Approximate values from a learned model for possibly hypothetical materials (not first-principles results)

ML-r²SCAN with HSE06 band edges run on HfPd3 on diamond(111) (remark: this method failed a lab check) finished: n-type barrier height = 4.23 eV
ML-r²SCAN with HSE06 band edges run on SrF2 (P-31m), Va_{F} center (remark: further charges may be stable) finished: E(+1/0) - E_VBM = 7.43 eV